Surrogate-model predictions

We ran surrogate HSE06 on B on Mg's site next to interstitial Cu in MgO (Fm-3m) (remark: shallow levels aren't counted) and found that its location of ε(-1/-2) above the valence band edge is 6.32 eV.